Machine-learning estimates for materials that may not exist (not calculations):

- Lu(SeO3)F in P-1: ML-r2SCAN+rVV10 and HSE06 static k value 8
- FrCuMo2Au2S8 in I41/a: ML-HSE06 estimated VBM–CBM gap 1.8 eV
- orthorhombic InMnF5 in Pbam: ML-HSE06 estimated VBM–CBM gap 3.7 eV
- SrxCa1−xSnO3 (x = 0.5)/SrHfO3, (001) orientation, at the in-plane lattice constant of Sr0.5Pb0.5Hf0.25Sn0.75O3: an ML model of a dielectric-dependent hybrid with spin–orbit coupling (remark: this method failed a lab check) conduction band step from Sr0.5Ca0.5SnO3 to SrHfO3 2.2 eV